Machine-learning estimates, not calculations

With ML-estimated r2SCAN+rVV10, we obtain for tetragonal LuVO4(110) deposited on cubic RbBr(100) a W_sep of 0.32 J/m^2.
Calculations on rhombohedral Zr3O(10-11) deposited on cubic ScPd3(100) with ML-estimated r2SCAN+rVV10 yield a W_sep of 3.85 J/m^2.
With ML-estimated r2SCAN+rVV10, we obtain for β-W(100) deposited on tetragonal ZnGeAs2(100) (remark: this method failed a lab check: work of separation) a W_sep of 3.15 J/m^2.
Calculations on ilmenite-type CaSnO3(10-14) deposited on tetragonal AlGaAs2(112) [zincblende (110)] with ML-estimated r2SCAN+rVV10 yield a W_sep of 1.57 J/m^2.
Calculations on NaCl-type ThGe(100) deposited on cubic Ta3Al2C(100) with ML-estimated r2SCAN+rVV10 yield a W_sep of 2.97 J/m^2.
With ML-estimated r2SCAN+rVV10, we obtain for rhombohedral NiS(02-21) deposited on cubic YB6(110) a W_sep of 1.92 J/m^2.
With ML-estimated r2SCAN+rVV10, we obtain for P21/c MoO2(100) on Fm-3m Rh(111) a W_sep of 2.36 J/m^2.
With ML-estimated r2SCAN+rVV10, we obtain for orthorhombic YGe(010) deposited on cubic TbHg(110) a W_sep of 1.96 J/m^2.
With ML-estimated r2SCAN+rVV10, we obtain for orthorhombic IrGe(011) deposited on rutile IrO2(101) a W_sep of 1.76 J/m^2.
With ML-estimated r2SCAN+rVV10, we obtain for Fd-3m LaNi2(100) on Fm-3m TaC(100) a W_sep of 2.55 J/m^2.
Calculations on tetragonal V3B2(110) deposited on rhombohedral AlF3(11-20) with ML-estimated r2SCAN+rVV10 (remark: this method failed a lab check: work of separation) yield a W_sep of 1.25 J/m^2.
Calculations on cubic ScS(100) deposited on cubic SrHg(100) with ML-estimated r2SCAN+rVV10 yield a W_sep of 0.91 J/m^2.